# Surrogate-model predictions for possibly hypothetical materials (not simulated directly)

Compound; Symmetry; System; Theory; Remark; Result
IrTe6Br3; R-3c; -; ML-r2SCAN+rVV10; -; elastic constant (C13) 16 GPa
Ga2Ir5Hf; I4/mmm; -; ML-r²SCAN; -; sunlight absorbed by an opaque piece 43.6 %
Be3Cs2S4; Ibam; -; ML-r2SCAN shifted to the HSE06 gap; -; onset of direct absorption at 10 per μm 5.57 eV
gadolinium aluminate; R-3c; -; ML-r2SCAN shifted to the HSE06 gap; -; refractive index at 589 nm (along c) 1.97
CaAgSeF; P4/nmm; -; ML-r²SCAN; -; highest polar longitudinal frequency 394 cm-1
VTlMn3K4F14; C2/c; -; ML-r2SCAN+U shifted to the HSE06 gap; -; onset of direct absorption at 1 per μm 4.22 eV
Lu4Ca3O9; R3; -; ML-r2SCAN shifted to the HSE06 gap; -; onset of direct absorption at 10 per μm 6.24 eV
TcFeNb2Al3; I4mm; -; ML-r²SCAN; -; volume 15.0 Å³/atom
ordered Cd0.2Zn0.8Se0.8S0.2; Imm2; Cu substituting for Cd; ML-r2SCAN, against HSE06's band edges; -; defect's deepest level, from the nearer band edge 1.03 eV
AlPt7Ge2; I4/mmm; -; ML-r²SCAN; -; resistivity times mean free path along worst axis 19.2 ×10⁻¹⁶ Ω m²
Cu4LaP2; P42/mnm; -; ML-r²SCAN; -; daylight through a 10 nm film 25.0 %
Mo4CuC4; I4/m; -; ML-r²SCAN; probably metallic, and in good metals electrons carry most of the heat; minimum lattice thermal conductivity 1.71 W/(m K)
FeErC; P42/mmc; -; ML-r²SCAN; 4f moments left out; lead of parallel spins over the best other order -199 meV per magnetic atom
Bi6Mn5; P-31c; -; ML-r²SCAN; -; interband ε2 (3 eV) 13.5
Ni3GdO6; P21/c; -; ML-r2SCAN+U; -; mean field temperature 76 K
YScH18C16O; R3m; -; ML-r2SCAN+rVV10 shifted to the HSE06 gap; -; efficiency of an ideal solar cell 0.5 μm thick by direct absorption 0.2 %
Hf3O2S4; P222; -; ML-r²SCAN; -; largest longitudinal e 0.12 C/m²
GaRaP; Pnma; -; ML-r2SCAN+rVV10; -; interband ε2 (0.5 eV) 11.4
AlGaInMnO6; P3m1; -; ML-r²SCAN; -; density 5.67 g/cm³
Hg0.1875Mg0.8125S/Al0.875Ga0.125As heterojunction, coherently strained to (110)-oriented GaAs; -; -; ML-HSE06 with spin–orbit coupling; -; estimated first layer's gap 3.15 eV
Mn2Rh2Y; P4/mbm; -; ML-r²SCAN; -; daylight through a 10 nm film 21.8 %
magnesium orthosilicate; Pnma; -; ML-r²SCAN; -; vibrational free energy (50 K) 87.1 meV/atom
LiPdPaS3; Cmcm; -; ML-r2SCAN+rVV10; -; cohesive energy 5.17 eV/atom
Ir17Tm2C3; R-3m; -; ML-r²SCAN; -; rms Fermi velocity 2.55 ×10⁵ m/s